ML-r2SCAN+rVV10 gives CuInS₂(110) covered by NaInSe₂(101̄4) (remark: this method failed a lab check) an ideal work of separation (W_sep) of 0.63 J/m².
ML-r2SCAN+rVV10 gives Ir(100) covered by AlInN₂(100) [wurtzite (11-20)] (remark: this method failed a lab check) an ideal work of separation (W_sep) of 3.43 J/m².
ML-r2SCAN+rVV10 predicts that P2/c ScNbO4(010) on Fm-3m PbSe(100) (remark: this method failed a lab check) has an ideal work of separation (W_sep) of 0.54 J/m².
ML-r2SCAN+rVV10 predicts that P6422 TaSi2(10-10) on Pnma Sb2Se3(100) (remark: this method failed a lab check) has an ideal work of separation (W_sep) of 1.49 J/m².
ML-r2SCAN+rVV10 predicts that trigonal GeO₂(101̄1) covered by hexagonal NbN(101̄0) (remark: this method failed a lab check) has an ideal work of separation (W_sep) of 1.30 J/m².
ML-r2SCAN+rVV10 gives W₂C(010) covered by FeNi(101), coincidence cell 3 (remark: this method failed a lab check) an ideal work of separation (W_sep) of 4.70 J/m².
ML-r2SCAN+rVV10 gives Bi₂Al₄O₉(100) covered by cubic GeTe(110) (remark: this method failed a lab check) an ideal work of separation (W_sep) of 0.55 J/m².
ML-r2SCAN+rVV10 predicts that SrO(100) covered by Sb₂Se₃(100), coincidence cell 2 (remark: this method failed a lab check) has an ideal work of separation (W_sep) of 0.33 J/m².
ML-r2SCAN+rVV10 gives ZrGeTe₄(010) covered by TaN(101̄0) (P6̄2m) (remark: this method failed a lab check) an ideal work of separation (W_sep) of 1.61 J/m².
ML-r2SCAN+rVV10 gives P63/mmc Ru(10-11) on Fd-3m ZnAl2O4(100) (remark: this method failed a lab check) an ideal work of separation (W_sep) of 2.25 J/m².
ML-r2SCAN+rVV10 predicts that Sr₃Sn₂O₇(100) covered by rhombohedral Ga₂O₃(101̄1) (remark: this method failed a lab check) has an ideal work of separation (W_sep) of 1.48 J/m².
ML-r2SCAN+rVV10 gives BeS(110) covered by Na(111) (remark: this method failed a lab check) an ideal work of separation (W_sep) of 0.38 J/m².
ML-r2SCAN+rVV10 gives Pd₂Si(101̄0) covered by K₂Se(110) (remark: this method failed a lab check) an ideal work of separation (W_sep) of 1.05 J/m².
ML-r2SCAN+rVV10 predicts that Cmc21 BaMgF4(010) on P21/c Ba2TiO4(10-1) (remark: this method failed a lab check) has an ideal work of separation (W_sep) of 0.88 J/m².
ML-r2SCAN+rVV10 predicts that Pt₃Ge₂(001) covered by RbCl(100) (remark: this method failed a lab check) has an ideal work of separation (W_sep) of 0.38 J/m².
ML-r2SCAN+rVV10 gives Na₂Se(111) covered by Mg₂Si(111) (remark: this method failed a lab check) an ideal work of separation (W_sep) of 0.54 J/m².
ML-r2SCAN+rVV10 predicts that SrNbO₃(100) covered by PdSb₂(100) (remark: this method failed a lab check) has an ideal work of separation (W_sep) of 1.36 J/m².
ML-r2SCAN+rVV10 gives Po(100) covered by Th₃P₄(110) (remark: this method failed a lab check) an ideal work of separation (W_sep) of 1.29 J/m².
ML-r2SCAN+rVV10 gives Im-3m W(110) on P63/mcm Hf5Ge3(10-10) (remark: this method failed a lab check) an ideal work of separation (W_sep) of 4.82 J/m².
ML-r2SCAN+rVV10 gives Cu(111) covered by V₆C₅(0001) (remark: this method failed a lab check) an ideal work of separation (W_sep) of 4.11 J/m².
ML-r2SCAN+rVV10 gives Mo(110) covered by YGe₃(010) (remark: this method failed a lab check) an ideal work of separation (W_sep) of 4.19 J/m².
ML-r2SCAN+rVV10 gives ZnSe(100) covered by WB(001) (remark: this method failed a lab check) an ideal work of separation (W_sep) of 1.45 J/m².
ML-r2SCAN+rVV10 predicts that Nb₂Se(001) covered by BiOI(001) (remark: this method failed a lab check) has an ideal work of separation (W_sep) of 0.47 J/m².
ML-r2SCAN+rVV10 predicts that Zr₃GeO₈(001) covered by ZnTe(110) (remark: this method failed a lab check) has an ideal work of separation (W_sep) of 0.38 J/m².
ML-r2SCAN+rVV10 gives YMg(110) covered by Hf₃AlN(010), coincidence cell 2 (remark: this method failed a lab check) an ideal work of separation (W_sep) of 2.97 J/m².
ML-r2SCAN+rVV10 predicts that Pm-3m LaMg(100) on Fd-3m MgAl2O4(110) (remark: this method failed a lab check) has an ideal work of separation (W_sep) of 1.70 J/m².
ML-r2SCAN+rVV10 predicts that WSi₂(110) covered by ZrSi₂(010) (remark: this method failed a lab check) has an ideal work of separation (W_sep) of 3.87 J/m².
ML-r2SCAN+rVV10 gives BAs(110) covered by V₃Si(100) (remark: this method failed a lab check) an ideal work of separation (W_sep) of 3.01 J/m².
ML-r2SCAN+rVV10 gives Si(110) covered by Mo₂GaC(0001), coincidence cell 3 (remark: this method failed a lab check) an ideal work of separation (W_sep) of 4.31 J/m².
ML-r2SCAN+rVV10 predicts that Sr₃SnO(110) covered by Ag(111) (remark: this method failed a lab check) has an ideal work of separation (W_sep) of 1.08 J/m².
ML-r2SCAN+rVV10 predicts that Fm-3m MgO(100) on F-43m CdSe(100) (remark: this method failed a lab check) has an ideal work of separation (W_sep) of 0.54 J/m².
ML-r2SCAN+rVV10 gives BaZnF₄(110) covered by ZnCl₂(100) (remark: this method failed a lab check) an ideal work of separation (W_sep) of 0.83 J/m².